Machine-learning estimates, not calculations

| formula | space group | system | functional | remark | result |
|---|---|---|---|---|---|
| wurtzite BeO | P63mc | Fe on Be's site next to interstitial Cr | ML-estimated HSE06 | shallow levels aren't counted | -2/-4 level relative to the VBM 9.36 eV |
| c-Si | - | Ge on Si's site next to interstitial Cl | ML-HSE06 | shallow levels aren't counted | +1/0 level relative to the VBM 1.07 eV |